Rough figures, taken from calculations and perturbed at random

monoclinic hafnium(IV) oxide, As hopping between interstitial positions, -1 charge state by approximate r²SCAN → E$_{mig}$ within the (1 0 0) plane 2.14 eV